Calculated results with some random noise added

Within approximate r2SCAN, C diffusing interstitially in bcc molybdenum is found to have a migration barrier (in all three dimensions) of 1.38 eV. Ba on Hf's site next to Sc on Hf's site in monoclinic HfO2 in P21/c was studied in approximate HSE06 (remark: the host may rearrange around Ba_Hf–Sc_Hf(-1); the host may rearrange around Ba_Hf(0)), where its binding energy (positive if they attract) (Ba_Hf(0) + Sc_Hf(-1) → Ba_Hf–Sc_Hf(-1)) equals 0.51 eV. A Ca–H defect pair (Ca(Zr)–H(i)) in monoclinic zirconia in P2_1/c, no. 14 was studied in approximate HSE06 (remark: the host may rearrange around Ca_Zr–H_i(+1); the host may rearrange around Ca_Zr(0)), where its binding energy (positive if they attract) (Ca_Zr(0) + H_i(+1) → Ca_Zr–H_i(+1)) equals 0.2 eV. Within approximate HSE06, a Ga–Si defect pair (Ga(Al)–Si(Al)) in theta-alumina in C2/m, no. 12 is found to have a binding energy (positive if they attract) (Ga_Al(0) + Si_Al(-1) → Ga_Al–Si_Al(-1)) of 0.44 eV. An As–Cd defect pair (As(N)–Cd(Ga)) in wurtzite gallium nitride in P6_3mc, no. 186 was studied in approximate HSE06 (remark: As_N–Cd_Ga(+3) can rearrange into a lower defect; As_N–Cd_Ga can rearrange into a lower defect), where its binding energy (positive if they attract) (Fermi level at the valence band's top) equals 1.88 eV. Within approximate HSE06, a N–Si defect pair (N(B)–Si(B)) in h-boron nitride in P6_3/mmc, no. 194 is found to have a transition level above valence band (+2/+1) of 1.19 eV. Within approximate HSE06, B on Ge's site next to Bi on Ge's site in diamond-cubic Ge in Fd-3m is found to have a binding energy (positive if they attract) (Fermi level at the conduction band's bottom) of 0.69 eV. Ca diffusing interstitially in wurtzite zinc oxide (doubly positive) was studied in approximate r2SCAN (remark: In r2SCAN a form with the displaced host atom further from the guest, or the host further rearranged, lies up to 0.3 eV below the lowest compact form), where its migration barrier (within the (0 0 1) plane) equals 0.82 eV. Within approximate HSE06, a vacancy of Mo next to a vacancy of Mo in 2H-MoS2 in P63/mmc (remark: v_Mo–v_Mo(-1) can rearrange into a lower defect; v_Mo–v_Mo can rearrange into a lower defect; the host may rearrange around v_Mo–v_Mo(-1)) is found to have a transition level above valence band (0/-1) of -0.12 eV. Within approximate r2SCAN, migration of the In(Si)–Vac(Si) pair in diamond-cubic silicon (singly negative) (remark: In r2SCAN, at the lowest form, the triplet lies only +0.02 eV from the closed shell before it relaxes, and it has a path only in the smaller cell) is found to have a migration barrier (in all three dimensions) of 2.44 eV. Within approximate r2SCAN, Cl diffusing interstitially in wurtzite aluminum nitride (singly negative) (remark: r2SCAN's barrier changed by +0.32 eV from the smaller supercell to the larger, so it may not be converged in the cell's size) is found to have a migration barrier (within the (0 0 1) plane) of 1.55 eV. A vacancy–H defect pair (Vac(Si)–H(i)) in 4H-silicon carbide in P6_3mc, no. 186 was studied in approximate HSE06 (remark: v_Si–H_i can rearrange into a lower defect; v_Si can rearrange into a lower defect), where its binding energy (positive if they attract) (Fermi level at the valence band's top) equals 2.92 eV. Within approximate HSE06, a B–S defect pair (B(Ga)–S(As)) in zinc blende gallium arsenide in F-43m, no. 216 is found to have a binding energy (positive if they attract) (B_Ga(0) + S_As(+1) + e⁻ → B_Ga–S_As(0)) of -0.44 eV. A vacancy of O next to a vacancy of O in HfZrO4 in Pc (an ordered alloy) was studied in approximate HSE06, where its binding energy (positive if they attract) (Fermi level at mid-gap) equals -0.43 eV. Within approximate HSE06, an As–N defect pair (As(Ge)–N(O)) in rutile germanium dioxide in P4_2/mnm, no. 136 is found to have a binding energy (positive if they attract) (As_Ge(+1) + N_O(-1) → As_Ge–N_O(0)) of 1.27 eV. A S–vacancy defect pair (S(P)–Vac(P)) in cubic indium phosphide in F-43m, no. 216 was studied in approximate HSE06 (remark: the host may rearrange around S_P–v_P(0)), where its transition level above valence band (+2/0) equals 0.22 eV. A C–F defect pair (C(O)–F(i)) in quartz (silica) in P3_221, no. 154 was studied in approximate HSE06 (remark: C_O–F_i can rearrange into a lower defect), where its transition level below conduction band (0/-1) equals 2.46 eV. A Hf–P defect pair (Hf(Si)–P(Si)) in β-silicon nitride in P6_3/m, no. 176 was studied in approximate HSE06, where its transition level below conduction band (-1/-3) equals 1.28 eV. Within approximate HSE06, O on As's site next to Te on As's site in zinc-blende AlAs in F-43m (remark: the host may rearrange around O_As–Te_As(0)) is found to have a transition level above valence band (+2/0) of 1.45 eV. Within approximate HSE06, a Ge–O defect pair (Ge(C)–O(C)) in carbon (C) in Fd-3m, no. 227 is found to have a transition level above valence band (-1/-2) of 4.29 eV. A Li–Li defect pair (Li(Zn)–Li(Zn)) in IGZO (InGaZnO4) in P2/m, no. 10 (ordered alloy) was studied in approximate HSE06 (remark: the host may rearrange around Li_Zn–Li_Zn(+1); a lower state of Li_Zn–Li_Zn(+1) may be missing), where its binding energy (positive if they attract) (Li_Zn(0) + Li_Zn(+1) → Li_Zn–Li_Zn(+1)) equals 0.49 eV. Within approximate r2SCAN, Pd migration by the interstitial mechanism in GaP in F-43m (zinc-blende, charge 0) is found to have a migration barrier (in all three dimensions) of 0.26 eV. Within approximate HSE06, a C–Fe defect pair (C(O)–Fe(Ga)) in monoclinic gallium oxide is found to have a binding energy (positive if they attract) (between neutral defects) of -0.05 eV. Within approximate HSE06, Hf on La's site next to N on O's site in hexagonal La2O3 in P-3m1 (remark: a level of Hf_La–N_O(-1) may be missing) is found to have a transition level above valence band (0/-1) of 4.58 eV. F on O's site next to Mg on Sc's site in cubic Sc2O3 in Ia-3 was studied in approximate HSE06, where its binding energy (positive if they attract) (F_O(+1) + Mg_Sc(-1) → F_O–Mg_Sc(0)) equals 0.47 eV.